Approximate values from a learned model for known or invented materials

ML-r2SCAN+rVV10 shifted to the HSE06 gap predicts that C10H9N3OS [P-1] has a coefficient of direct absorption for 589 nm light of 0.0 per μm. ML-r2SCAN+rVV10 shifted to the HSE06 gap predicts that MnSbS2I [Pnma] has a coefficient of direct absorption for 589 nm light of 0.0 per μm.